Values estimated by a neural network for real and hypothetical materials:

- Zr3H2 [R-3m], H vacancy hopping, path: the easiest: ML-r2SCAN on a learned potential's paths migration energy ΔEm 0.99 eV
- FeTa2O6 [Pbcn], Fe vacancy hopping, ion charge: 2, path: the easiest: ML-r2SCAN+U on a learned potential's paths migration energy ΔEm 1.51 eV